Surrogate-model predictions

| Compound | Theory | Remark | Ideal work of separation [J m-2] |
|---|---|---|---|
| cubic YB$_{12}$ (110) on top of orthorhombic Ir$_{2}$Si (100) | ML-estimated r2SCAN+rVV10 | - | 4.34 |
| TaN (10$\bar{1}$1) (P$\bar{6}$2m) on top of tetragonal AgAlSe$_{2}$ (110) | ML-estimated r2SCAN+rVV10 | this method failed a lab check: work of separation | 1.65 |
| Fm-3m Ir(111) on I-42d SiO2(001) | ML-estimated r2SCAN+rVV10 | this method failed a lab check: work of separation | 1.81 |
| Cmc21 MoP2(010) on Immm Rb2PtS2(001) | ML-estimated r2SCAN+rVV10 | this method failed a lab check: work of separation | 0.55 |
| cubic PrB$_{6}$ (111) on top of cubic Cu$_{2}$O (111) | ML-estimated r2SCAN+rVV10 | this method failed a lab check: work of separation | 1.97 |
| Zr (0001) bonded to W$_{2}$B (101) | ML-estimated r2SCAN+rVV10 | this method has passed no lab check, and failed one on pairs that react | 5.18 |
| rhombohedral MoB$_{2}$ (10$\bar{1}$4) on top of hexagonal NbSe$_{2}$ (0001) | ML-estimated r2SCAN+rVV10 | - | 1.23 |
| cubic Pb (100) on top of cubic Ta$_{3}$Al$_{2}$C (100) | ML-estimated r2SCAN+rVV10 | - | 2.2 |
| rhombohedral Ni$_{3}$Se$_{2}$ (11$\bar{2}$0) on top of cubic Ca$_{2}$Nb$_{2}$O$_{7}$ (110) | ML-estimated r2SCAN+rVV10 | this method failed a lab check: work of separation | 1.04 |
| Fddd TiGe2(010) on Pm-3m SrTl(111) | ML-estimated r2SCAN+rVV10 | - | 1.47 |
| P6422 TaSi2(10-11) on Pm-3m MgAu(110) | ML-estimated r2SCAN+rVV10 | - | 2.1 |
| cubic Cs$_{2}$SnCl$_{6}$ (111) on top of rhombohedral Sb$_{2}$Te$_{3}$ (0001) | ML-estimated r2SCAN+rVV10 | - | 0.22 |